ML estimates for possibly hypothetical materials:

InAlAs2(001)/IrSn2 interface by ML-r2SCAN → interfacial energy γ 0.9 J/m²
GaN(10-10)/ScAg4 interface by ML-r2SCAN → interfacial energy γ 0.2 J/m²
InAlAs2(001)/ScRh interface by ML-r2SCAN → interfacial energy γ 0.5 J/m²
Si(111)/VNi2Ga interface, with interfacial Ga by ML-r2SCAN → interfacial energy γ 0.0 J/m²
ScRu on N-terminated diamond(111) by ML-r2SCAN → interfacial energy γ 3.5 J/m²
diamond(110)/ScSe interface by ML-r2SCAN → interfacial energy γ 3.5 J/m²
Ti3Cu4 on GaN(10-10) by ML-r2SCAN → interfacial energy γ -0.3 J/m²
Nb3Os on InGaP2(110) by ML-r2SCAN → interfacial energy γ 0.4 J/m²